Output of a DFT surrogate for known or invented materials (not first-principles results)

[ML-r2SCAN+rVV10 with HSE06 band edges] hexagonal BaAgP(10-10) on orthorhombic Zn2SnO4(001) [spinel (100)]: valence band lineup (BaAgP measured from Zn2SnO4) = 2.85 eV
[ML-r2SCAN with HSE06 band edges] IrSn on Ge(001) (remark: this method failed a lab check): Schottky barrier to the conduction band = 0.67 eV